Estimates for ideal, clean interfaces

Cmcm HfSi$_2$(010)/I$\bar{4}$2m Cu$_2$CdGeSe$_4$(001)
functional: ML-r2SCAN+rVV10
remark: this method failed a lab check: work of separation
work of separation: 1.92 J/m²

Fm$\bar{3}$m Al(111)/Im$\bar{3}$m Li(111)
functional: ML-r2SCAN+rVV10
work of separation: 1.43 J/m²

Fd$\bar{3}$m Si(110)/C2/m AlNbO$_4$(20$\bar{1}$)
functional: ML-r2SCAN+rVV10
work of separation: 0.77 J/m²

Pm-3m ZrIr3(100) on P213 RhSi(110)
functional: ML-r2SCAN+rVV10
work of separation: 4.61 J/m²